Machine-learning estimates for materials that may not exist (not first-principles results).

cubic Laves phase ZrW2
functional: ML-DFT (r2SCAN)
formation enthalpy: -0.13 eV atom⁻¹

BaLa/Al2O3
functional: ML-DFT (r2SCAN)
remark: a learned potential made the glass; this method failed a lab check
EWF: 3.28 eV

CaThP2 (space group R-3m)
functional: ML-DFT (r2SCAN)
B_0: 72 GPa

amorphous As19S81
functional: ML-r2SCAN+D3
remark: a learned potential made the glass
energy of formation (E_form): 0.02 eV atom⁻¹

Ag2NiSiTe4 (space group I-42m), Si on Ag's site
functional: ML-r2SCAN+rVV10 with HSE06 band edges
remark: further charges may be stable
(+1/0) thermodynamic transition level above the valence band edge: 0.59 eV

ZrTi3BeSb4 (space group Cmmm)
functional: ML-DFT (r2SCAN)
room-temperature resistivity: 48 uOhm cm

Fe(110) on HfO2(001) (tetragonal zirconia structure)
functional: ML-r2SCAN+rVV10
remark: this method failed a lab check
work of separation (WoS): 1.79 J/m²

a-Co–Fe–Zr–Hf (35 at.% Co, 34 at.% Fe, 18 at.% Zr and 13 at.% Hf)
functional: ML-DFT (r2SCAN)
remark: a learned potential made the glass
formation energy relative to the pure elements: -0.04 eV atom⁻¹

amorphous Ta59Ge34Cu7 oxide
functional: ML-r2SCAN with HSE06's shift
remark: a learned potential made the glass; this method failed a lab check
predicted Tauc optical gap: 4.74 eV

monolayer Sb2Te3 on Sb(0001)
functional: ML-r2SCAN+rVV10 with HSE06 band edges
remark: this method failed a lab check
barrier height Φ_Bn: -0.22 eV

Ge2MoS7(10-1) (space group P2), from the bulk band edges
functional: ML-r2SCAN+rVV10
ionization potential: 6.06 eV

FrCrSiO4 (space group Cmcm)
functional: ML-r2SCAN+U
B_0: 90 GPa